Estimates for ideal, clean interfaces

formula  functional  remark  result
Fm-3m Ag(111) on P3121 GaAsO4(01-12)  ML-r²SCAN+rVV10  this method failed a lab check: work of separation  work of interfacial separation 0.86 J/m²
hexagonal Ti$_3$Se$_4$(10-10)/orthorhombic InGaN$_2$(010) [wurtzite (10-10)] stack  ML-r²SCAN+rVV10  this method failed a lab check: work of separation  work of interfacial separation 1.56 J/m²
Pm-3m ThTe(110) on P-3m1 CaMg2As2(0001)  ML-r²SCAN+rVV10  this method failed a lab check: work of separation  work of interfacial separation 1.01 J/m²
hexagonal ZrTe(10-10)/cubic Ir$_3$Ge$_7$(110) stack  ML-r²SCAN+rVV10  -  work of interfacial separation 0.99 J/m²
Pm-3m LaPd3(110) on Pm-3m Ti3AlC(110)  ML-r²SCAN+rVV10  -  work of interfacial separation 4.78 J/m²
Fm-3m Yb(110) on P4mm BaTiO3(100)  ML-r²SCAN+rVV10  this method failed a lab check: work of separation  work of interfacial separation 2.35 J/m²
Ce(001)–NaCl(110) interface  ML-r²SCAN+rVV10  this method failed a lab check: a work of adhesion's change between two substrates  work of separation (WoS) 0.64 J/m²
P4/mbm Nb3B2(100) on C2/c Y2SiO5(10-1)  ML-r²SCAN+rVV10  this method failed a lab check: work of separation  work of interfacial separation 1.89 J/m²
tetragonal MgH$_2$(101)/orthorhombic Bi$_2$SiO$_5$(100) stack  ML-r²SCAN+rVV10  -  work of interfacial separation 1.66 J/m²
tetragonal Ag$_2$ZnSnS$_4$(110)/orthorhombic BaNb$_2$O$_6$(001) stack  ML-r²SCAN+rVV10  -  work of interfacial separation 0.8 J/m²
hexagonal Tc(10-10)/monoclinic BiSe$_2$(10-1) stack  ML-r²SCAN+rVV10  this method failed a lab check: work of separation  work of interfacial separation 2.97 J/m²
Re(0001)–Zr-ended SrZrO$_3$(010) interface  ML-r²SCAN+rVV10  this method failed a lab check: a work of adhesion's change between two substrates  work of separation (WoS) 1.64 J/m²
tetragonal Nb$_4$O$_5$(100)/cubic LaMg$_3$(110) stack  ML-r²SCAN+rVV10  -  work of interfacial separation 2.4 J/m²
Ru(0001)–LaGaO$_3$(100) interface  ML-r²SCAN+rVV10  this method failed a lab check: a work of adhesion's change between two substrates  work of separation (WoS) 1.7 J/m²
cubic LaTe(100)/hexagonal La$_{10}$Si$_8$O$_3$(10-10) stack  ML-r²SCAN+rVV10  -  work of interfacial separation 1.34 J/m²
Fd-3m LaPt2(110) on Fm-3m Ar(111)  ML-r²SCAN+rVV10  this method failed a lab check: work of separation  work of interfacial separation 0.16 J/m²
cubic Au(100)/tetragonal Ta$_2$B(211) stack  ML-r²SCAN+rVV10  -  work of interfacial separation 3.61 J/m²
cubic KMgH$_3$(110)/tetragonal ZnGeAs$_2$(110) stack  ML-r²SCAN+rVV10  -  work of interfacial separation 1.08 J/m²
trigonal Ag$_2$F(01-11)/cubic BaF$_2$(110) stack  ML-r²SCAN+rVV10  this method failed a lab check: work of separation  work of interfacial separation 0.64 J/m²
Cmcm LaRh(010) on Fm-3m Cu(100)  ML-r²SCAN+rVV10  -  work of interfacial separation 2.31 J/m²
Zr(0001) on Ta2Si(112) (CuAl2 structure)  ML-r²SCAN+rVV10  this method has passed no lab check, and failed one on pairs that react  work of separation (WoS) 4.24 J/m²
Im-3m Ta(111) on P-3m1 MgI2(0001)  ML-r²SCAN+rVV10  this method failed a lab check: work of separation  work of interfacial separation 0.47 J/m²
rhombohedral Y$_2$C(0001)/cubic CsH(100) stack  ML-r²SCAN+rVV10  this method failed a lab check: work of separation  work of interfacial separation 0.99 J/m²
hexagonal Zr(10-11)/cubic Al(111) stack  ML-r²SCAN+rVV10  -  work of interfacial separation 3.08 J/m²